Y6TeO12 (No. 148); ML-r²SCAN; mean linear thermal expansion at 300 K: 7.5 ppm/K
Ga2Si2O7 (No. 150); ML-r2SCAN, quasi-harmonic to first order; mean linear thermal expansion at 300 K by r2SCAN: 3.6 10⁻⁶/K
gadolinium iron oxide (Gd3Fe5O12) (No. 230); ML-r²SCAN; mean linear thermal expansion at 300 K: 7.8 ppm/K
Mg2Zr2C (P-3m1); ML-r²SCAN; mean linear thermal expansion at 300 K: 10.1 ppm/K